Surrogate-model predictions

According to ML-estimated r²SCAN+rVV10, Im-3m Ta(110) on an Immm RbO(001) substrate (remark: this method failed a lab check: work of separation) has a work of separation W_sep of 0.4 J m⁻².
According to ML-estimated r²SCAN+rVV10, P6_222 CrSi2(10-10) on a P-4m2 HgCdTe2(001) [zincblende (100)] substrate has a work of separation W_sep of 1.4 J m⁻².
At the ML-estimated r²SCAN+rVV10 level, Cmmm Ta5B6(010) on a Fm-3m NaBr(100) substrate (remark: this method failed a lab check: work of separation) shows a work of separation W_sep of 0.4 J m⁻².
According to ML-estimated r²SCAN+rVV10, Im-3m V(100) on R3c LiTaO3(11-20) (remark: this method failed a lab check: work of separation) has a work of separation W_sep of 2.5 J m⁻².
At the ML-estimated r²SCAN+rVV10 level, C2/c PrNbO4(22-1) on a Cmcm La3TaO7(110) substrate shows a work of separation W_sep of 1.7 J m⁻².
According to ML-estimated r²SCAN+rVV10, Pnma ScAlO3(100) on a Fm-3m ZrO2(110) substrate has a work of separation W_sep of 2.3 J m⁻².
At the ML-estimated r²SCAN+rVV10 level, Pnma HfSi(001) on an I4/mmm Ca4Bi2O(001) substrate (remark: this method failed a lab check: work of separation) shows a work of separation W_sep of 1 J m⁻².
At the ML-estimated r²SCAN+rVV10 level, Cmcm ZrSi(010) on Fm-3m Ca(110) shows a work of separation W_sep of 1.6 J m⁻².
At the ML-estimated r²SCAN+rVV10 level, Fd-3m ZrW2(110) on a Fd-3m LaNi2(110) substrate shows a work of separation W_sep of 4.5 J m⁻².
At the ML-estimated r²SCAN+rVV10 level, Pm-3n Mo3Si(100) on a P2/c MgWO4(010) substrate (remark: this method failed a lab check: work of separation) shows a work of separation W_sep of 1.3 J m⁻².
At the ML-estimated r²SCAN+rVV10 level, P212121 As2O5(100) on Fd-3m ZnGa2O4(100) shows a work of separation W_sep of 1.7 J m⁻².
According to ML-estimated r²SCAN+rVV10, I4/mcm Pt3Ge(211) on a P6_3/mmc Dy(0001) substrate has a work of separation W_sep of 4.2 J m⁻².
At the ML-estimated r²SCAN+rVV10 level, P4/mbm Ta3B2(110) on a P6/mmm YCu5(0001) substrate shows a work of separation W_sep of 4 J m⁻².
At the ML-estimated r²SCAN+rVV10 level, Cmcm YGe3(001) on P-3m1 PtTe2(0001) shows a work of separation W_sep of 0.9 J m⁻².
According to ML-estimated r²SCAN+rVV10, P3121 GaPO4(0001) on I-42d SiO2(101) has a work of separation W_sep of 3 J m⁻².
At the ML-estimated r²SCAN+rVV10 level, Pm-3m SrTl(110) on a P6_422 TaSi2(10-10) substrate shows a work of separation W_sep of 1.9 J m⁻².
At the ML-estimated r²SCAN+rVV10 level, Pd(111) on C40-structured VSi2(11−21) (remark: this method has passed no lab check, and failed one on pairs that react) shows a work of separation W_sep of 4.4 J m⁻².
At the ML-estimated r²SCAN+rVV10 level, P6_3mc ZnO(10-10) on a Pnma LaLuO3(111) substrate shows a work of separation W_sep of 1.3 J m⁻².
According to ML-estimated r²SCAN+rVV10, I4/mmm ZrH2(101) on a P6_3/mmc Sr(0001) substrate has a work of separation W_sep of 1.2 J m⁻².
At the ML-estimated r²SCAN+rVV10 level, La(111) on HfO2(101) (tetragonal zirconia structure) (remark: this method failed a lab check: a work of adhesion's change between two substrates) shows a work of separation W_sep of 1.5 J m⁻².
At the ML-estimated r²SCAN+rVV10 level, Pm-3m TlBr(110) on a C2/c Ta2O5(110) substrate shows a work of separation W_sep of 0.7 J m⁻².
According to ML-estimated r²SCAN+rVV10, Fd-3m TiW(110) [bcc (110)] on a Fm-3m Cu(111) substrate has a work of separation W_sep of 4 J m⁻².
At the ML-estimated r²SCAN+rVV10 level, Cmcm ZrTe5(010) on a P6_3/mmc Pt2Si3(0001) substrate shows a work of separation W_sep of 0.9 J m⁻².
At the ML-estimated r²SCAN+rVV10 level, P6_3/mmc NbSe2(0001) on a Pnma HfSi(001) substrate shows a work of separation W_sep of 1.3 J m⁻².